Predictions of a model fitted to DFT for real and hypothetical materials (not simulated directly).

[ML-r2SCAN+rVV10] a-Hf26.3Mg8.8Lu1.5O63.5 (remark: a learned potential made the glass): formation energy per atom (E_form) = -3.60 eV/atom
[ML-r2SCAN+rVV10] amorphous germanium-antimony-selenium (39 at.% Ge, 18 at.% Sb and 43 at.% Se) (remark: a learned potential made the glass): formation energy per atom (E_form) = -0.07 eV/atom
[ML-r2SCAN+rVV10] a-(Sn0.59Ge0.41)O2 (remark: a learned potential made the glass): formation energy per atom (E_form) = -1.68 eV/atom
[ML-r2SCAN+rVV10] amorphous germanium-antimony-tellurium-selenium (14 at.% Ge, 18 at.% Sb, 29 at.% Te and 39 at.% Se) (remark: a learned potential made the glass): formation energy per atom (E_form) = -0.10 eV/atom
[ML-r2SCAN+rVV10] a-Hf22.8Si6.2Mg3.8Ti1.7O65.4 (remark: a learned potential made the glass): formation energy per atom (E_form) = -3.49 eV/atom
[ML-r2SCAN+rVV10] amorphous Bi55Sr29Pd16 oxide (remark: a learned potential made the glass): formation energy per atom (E_form) = -1.70 eV/atom
[ML-r2SCAN+rVV10] a-Ba19.8La19.4Si8O28.5N24.3 (remark: a learned potential made the glass): formation energy per atom (E_form) = -2.30 eV/atom
[ML-r2SCAN+rVV10] a-IGO (In:Ga = 68:32) (remark: a learned potential made the glass): formation energy per atom (E_form) = -1.85 eV/atom
[ML-r2SCAN+rVV10] a-Ta14.1In11.2Ge7.6O67.2 (remark: a learned potential made the glass): formation energy per atom (E_form) = -2.39 eV/atom
[ML-r2SCAN+rVV10] a-Al22.8Si18.7O32.2N26.3 (remark: a learned potential made the glass): formation energy per atom (E_form) = -2.19 eV/atom
[ML-r2SCAN+rVV10] a-Ta15.6Ti10W3.8O70.5 (remark: a learned potential made the glass): formation energy per atom (E_form) = -2.99 eV/atom
[ML-r2SCAN+rVV10] a-Zr24.2Te5.5La4.4O65.9 (remark: a learned potential made the glass): formation energy per atom (E_form) = -3.26 eV/atom
[ML-r2SCAN+rVV10] amorphous magnesium-antimony-sulfur (24 at.% Mg, 20 at.% Sb and 56 at.% S) (remark: a learned potential made the glass): formation energy per atom (E_form) = -0.79 eV/atom
[ML-r2SCAN+rVV10] a-In25.3Mg9.8Sn5.7O59.2 (remark: a learned potential made the glass): formation energy per atom (E_form) = -1.99 eV/atom
[ML-DFT-r2SCAN] cobalt-nickel-hafnium-aluminum metallic glass (72 at.% Co, 17 at.% Ni, 6 at.% Hf and 5 at.% Al) (remark: a learned potential made the glass): formation energy per atom (E_form) = 0.00 eV/atom
[ML-r2SCAN+rVV10] amorphous silicon-nitrogen-oxygen (80 at.% Si, 15 at.% N and 5 at.% O, 2.475 g/cc) (remark: a learned potential made the glass): formation energy per atom (E_form) = -0.24 eV/atom
[ML-r2SCAN+rVV10] amorphous tin-phosphorus-selenium (22 at.% Sn, 25 at.% P and 53 at.% Se) (remark: a learned potential made the glass): formation energy per atom (E_form) = -0.17 eV/atom
[ML-r2SCAN+rVV10] a-SiB0.149 (2.429 g/cc) (remark: a learned potential made the glass): formation energy per atom (E_form) = 0.31 eV/atom
[ML-r2SCAN+rVV10] amorphous Si40Se29S31 (remark: a learned potential made the glass): formation energy per atom (E_form) = -0.42 eV/atom
[ML-r2SCAN+rVV10] amorphous B/Si-doped GeO2 (19 cation % B and 4 cation % Si) (remark: a learned potential made the glass): formation energy per atom (E_form) = -1.90 eV/atom
[ML-r2SCAN+rVV10] amorphous zirconium-arsenic-tellurium-selenium (38 at.% Zr, 37 at.% As, 7 at.% Te and 18 at.% Se) (remark: a learned potential made the glass): formation energy per atom (E_form) = -0.90 eV/atom
[ML-r2SCAN+rVV10] amorphous tantalum-antimony-selenium-sulfur (33 at.% Ta, 26 at.% Sb, 7 at.% Se and 34 at.% S) (remark: a learned potential made the glass): formation energy per atom (E_form) = -0.50 eV/atom
[ML-DFT-r2SCAN] iron-titanium-boron metallic glass (56 at.% Fe, 29 at.% Ti and 15 at.% B) (remark: a learned potential made the glass): formation energy per atom (E_form) = -0.07 eV/atom
[ML-r2SCAN+rVV10] amorphous Ta58Sc24Zr18 oxide (remark: a learned potential made the glass): formation energy per atom (E_form) = -3.31 eV/atom
[ML-r2SCAN+rVV10] a-Al16.7Hf15.9Pb5.3O62.1 (remark: a learned potential made the glass): formation energy per atom (E_form) = -3.26 eV/atom
[ML-r2SCAN+rVV10] amorphous silver-silicon-antimony-selenium (7 at.% Ag, 7 at.% Si, 23 at.% Sb and 63 at.% Se) (remark: a learned potential made the glass): formation energy per atom (E_form) = -0.18 eV/atom
[ML-r2SCAN+rVV10] amorphous Si64B36 oxynitride with 19% N (remark: a learned potential made the glass): formation energy per atom (E_form) = -2.41 eV/atom
[ML-r2SCAN+rVV10] a-Ba19.6Nb17.4O63 (remark: a learned potential made the glass): formation energy per atom (E_form) = -3.12 eV/atom
[ML-r2SCAN+rVV10] amorphous Si-doped MgO (13 cation % Si) (remark: a learned potential made the glass): formation energy per atom (E_form) = -2.92 eV/atom
[ML-r2SCAN+rVV10] amorphous hafnium-carbon-hydrogen (22 at.% Hf, 30 at.% C and 48 at.% H, 1.862 g/cc) (remark: a learned potential made the glass): formation energy per atom (E_form) = -0.41 eV/atom
[ML-DFT-r2SCAN] iron-phosphorus-carbon metallic glass (89 at.% Fe, 6 at.% P and 5 at.% C) (remark: a learned potential made the glass): formation energy per atom (E_form) = 0.09 eV/atom
[ML-r2SCAN+rVV10] amorphous In67Ga18Zn15 oxide (remark: a learned potential made the glass): formation energy per atom (E_form) = -1.78 eV/atom